# Values estimated by a neural network

InP/HgxCd1−xSe (x = 0.1875) grown on CdSe(001) by ML-HSE06 with spin–orbit coupling (remark: this method failed a lab check) -> electron barrier from the first layer into the second -0.4 eV
Ag2SrGeTe4 [Pc], temperature: 300 by ML-r2SCAN -> mean lattice thermal conductivity with one isotope of each element at 300 K by the Boltzmann equation in r2SCAN 0.28 W/(m K)
Be5Au in contact with diamond(001) by ML-r2SCAN with HSE06 band edges (remark: this method failed a lab check) -> electron barrier 4.5 eV
Mo3Te4(11-20) (R-3) grown on LaP(100) (Fm-3m) by ML-r2SCAN+rVV10 (remark: this method failed a lab check) -> work of separation 0.7 J/m²
monoclinic La3Y4Ta3RhC11(021) surface [C2/m] by ML-r2SCAN -> surface energy 1.4 J/m²
Li2NaFeF6 [C2/m] by ML-HSE06 -> predicted band gap 5.0 eV
1L-MoSe2 contacted by Bi(0001) by ML-r2SCAN+rVV10 -> unrelaxed work of separation 0.3 J/m²
MgSi2 [P6/mmm] by ML-PBEsol -> phonon-limited resistivity at 300 K 8 μΩ cm
ScIr2 in contact with Ge(001) by ML-r2SCAN with HSE06 band edges (remark: this method failed a lab check) -> electron barrier 0.4 eV
cubic Fr3IrH6 [Fm-3m], H-site vacancy, growth conditions giving the lowest defect formation energy by ML-r2SCAN with HSE06 band edges (remark: further charges may be stable) -> formation energy with Fermi level in mid gap 0.4 eV
orthorhombic SmU3B4Pd4 [Cmcm] by ML-r2SCAN -> plasma frequency 1.9 eV
In0.6875Al0.0625Ga0.25P/InxGa1−xP (x = 0.5625) grown on Ge(110) by ML-HSE06 with spin–orbit coupling (remark: this method failed a lab check) -> hole barrier from the first layer into the second 0.0 eV
hexagonal TmNb3MoS8 [P63/mmc] by ML-r2SCAN and r2SCAN+rVV10 -> electronic permittivity 12
Hf5Ge3(10-10) (P63/mcm)/CaSc2O4(001) (Pnma) contact by ML-r2SCAN+rVV10 with HSE06 band edges (remark: this method failed a lab check) -> electron barrier 0.8 eV
trigonal PtAu2 [P-3m1], neutral Pt-site vacancy, in the platinum-rich limit by ML-r2SCAN+rVV10 -> formation energy 0.6 eV
tetragonal PdSiSe3 [P4212] by ML-r2SCAN+rVV10 -> electron effective mass 0.6 electron masses